{"formula": "I4/mcm W5Si3(110) on P-3m1 La2O3(0001)", "xc": "ML-r2SCAN+rVV10 with HSE06 band edges", "remark": "this method failed a lab check", "electron barrier [eV]": 1.8}
{"formula": "tantalum dioxide (100) (P4_2/mnm) on indium oxide (110) (Ia-3)", "xc": "ML-r2SCAN+rVV10 with HSE06 band edges", "remark": "this method failed a lab check", "electron barrier [eV]": -0.5}
{"formula": "Pm-3m RuAl(110) on R-3m NaInS2(10-14), fit 2", "xc": "ML-r2SCAN+rVV10 with HSE06 band edges", "remark": "this method failed a lab check", "electron barrier [eV]": 0.3}
{"formula": "vanadium aluminum carbide (0001) (P6_3/mmc) on aluminum nitride (0001)A (P6_3mc), lattice match 2", "xc": "ML-r2SCAN+rVV10 with HSE06 band edges", "remark": "this method failed a lab check", "electron barrier [eV]": 2.7}
{"formula": "Fm-3m ZrN(100) on Aea2 Si2CN4(100)", "xc": "ML-r2SCAN+rVV10 with HSE06 band edges", "remark": "this method failed a lab check", "electron barrier [eV]": 2.7}
{"formula": "holmium(10-10) (P6_3/mmc) on samarium oxysulfide (01-11) (P-3m1)", "xc": "ML-r2SCAN+rVV10 with HSE06 band edges", "remark": "this method failed a lab check; 4f levels left out", "electron barrier [eV]": 0.5}
{"formula": "rhodium silicide (111) (P2_13) on SrZn2P2(0001) (P-3m1), lattice match 2", "xc": "ML-r2SCAN+rVV10 with HSE06 band edges", "remark": "this method failed a lab check", "electron barrier [eV]": 0.8}
{"formula": "Ba2Nb5O9(001) (P4/mmm) on YNiBi(110) (F-43m)", "xc": "ML-r2SCAN+rVV10 with HSE06 band edges", "remark": "this method failed a lab check", "electron barrier [eV]": 0.3}
{"formula": "Pm-3m TmAu(111) on R-3c Ga2O3(0001)", "xc": "ML-r2SCAN+rVV10 with HSE06 band edges", "remark": "this method failed a lab check; 4f levels left out", "electron barrier [eV]": 0.3}
{"formula": "chrome carbide (001) (Pnma) on neodymium orthoborate (101) (Pnma)", "xc": "ML-r2SCAN+rVV10 with HSE06 band edges", "remark": "this method failed a lab check; 4f levels left out", "electron barrier [eV]": 2.3}
{"formula": "Cmc21 WP2(111) on R-3m RbTmS2(10-14)", "xc": "ML-r2SCAN+rVV10 with HSE06 band edges", "remark": "this method failed a lab check; 4f levels left out", "electron barrier [eV]": 1.3}
{"formula": "Y2BiO2(103) (I4/mmm) on copper gallium telluride (110) (I-42d)", "xc": "ML-r2SCAN+rVV10 with HSE06 band edges", "remark": "this method failed a lab check", "electron barrier [eV]": 0.9}
{"formula": "LaRh(010) (Cmcm) on Ba2ZrS4(001) (I4/mmm)", "xc": "ML-r2SCAN+rVV10 with HSE06 band edges", "remark": "this method failed a lab check", "electron barrier [eV]": -0.8}
{"formula": "niobium nitride (10-11) (P-6m2) on Cu2ZnSiTe4(110) (I-42m), lattice match 3", "xc": "ML-r2SCAN+rVV10 with HSE06 band edges", "remark": "this method failed a lab check", "electron barrier [eV]": 0.5}
{"formula": "palladium(100) (Fm-3m) on arsenic pentoxide (101) (P2_12_12_1)", "xc": "ML-r2SCAN+rVV10 with HSE06 band edges", "remark": "this method failed a lab check", "electron barrier [eV]": 0.7}
{"formula": "Fm-3m Cu(100) on R-3c NaNO3(10-14)", "xc": "ML-r2SCAN+rVV10 with HSE06 band edges", "remark": "this method failed a lab check", "electron barrier [eV]": 1.0}